## bilayer LuOCl
ML-r2SCAN+rVV10 results
remark: this method failed a lab check
work of adhesion: 0.295 J/m2

## bilayer LaS<sub>3</sub>
ML-r2SCAN+rVV10 results
remark: this method failed a lab check
work of adhesion: 0.303 J/m2